Surrogate-model predictions

According to ML-estimated HSE06, the V_Hf-V_Hf complex in polar orthorhombic HfO2 has a binding energy (positive if they attract) (between neutral defects) of 1.51 eV.